Output of a DFT surrogate for known or invented materials.

Within ML-r²SCAN+rVV10, the ThP(100)/Ti2AlN(0001) interface (remark: this method failed a lab check) is found to have an ideal work of separation of 2.79 J/m².

the MgGa2O4(001)–Pt(111) interface was studied in ML-r²SCAN+rVV10 with HSE06 band edges, where its electron injection barrier equals 2.35 eV.

Within ML-r²SCAN, the (21-30) surface of Pt2B (platinum boride) in P63/mmc, No. 194 is found to have a surface energy of 1.52 J/m².

W(110) on KCl(110) (rock salt structure) was studied in ML-r²SCAN+rVV10 with HSE06 band edges, where its electron injection barrier equals 2.09 eV.